1. Sr4Zn4Sn19 in I-43m: ML-r2SCAN meta-GGA E_form -0.21 eV/atom
2. glassy 77.6ZrO2–9.3Al2O3–13.1TiO2 (mol%): ML-r2SCAN meta-GGA (remark: a learned potential made the glass) static dielectric constant 21.7
3. glassy Si21Ta10Sb8Te61: ML-r2SCAN meta-GGA (remark: a learned potential made the glass) static dielectric constant 16.1
4. HoScZn in Pnma: ML-r2SCAN, from the Fermi surface average Drude plasma frequency 1.35 eV
5. SrAg3Ge in P4/nmm, neutral strontium-site vacancy, Sr-rich: ML-r2SCAN meta-GGA formation energy 3.13 eV
6. Ba7Cl2F12 in P-6: ML-r2SCAN meta-GGA E_form -3.91 eV/atom
7. interface of In0.1875Ga0.8125As0.6875Sb0.3125 with Al0.0625In0.9375As, pseudomorphic on In0.375Al0.625As(110): ML-HSE06 with spin–orbit coupling (remark: this method failed a lab check) valence-band offset (In0.1875Ga0.8125As0.6875Sb0.3125 minus In0.9375Al0.0625As) 0.15 eV
8. melt-quenched amorphous V40La53Ni7: ML-r2SCAN meta-GGA (remark: a learned potential made the glass) dens. 6.22 g/cm3
9. Sc3ZrC3N in Pm-3m: ML-r2SCAN meta-GGA electron-phonon resistivity at 300 K 18.5 micro-ohm cm
10. amorphous SiO2/HfO2 with a dipole layer of Rb oxide: ML-r2SCAN meta-GGA (remark: a learned potential made the glass; this method failed a lab check; the HfO2 is largely crystalline) threshold voltage shift ΔVth -2.192 V
11. AsS2 (310) surface in C2/m, from the bulk band edges: ML-r2SCAN+rVV10 ionization potential 5.41 eV
12. glassy Si14Ga5As61Te20: ML-HSE06 hybrid DFT (remark: a learned potential made the glass) predicted bandgap without tail states 1.62 eV